At the ML-r2SCAN level, CaLa2Ga2 (P4/mbm) shows an atomization energy per atom of 3.65 eV atom⁻¹.

At the ML-r2SCAN level, niobium oxynitride (NbON) (P21/c) shows a specific heat c_v at 298 K of 0.425 J/(g K).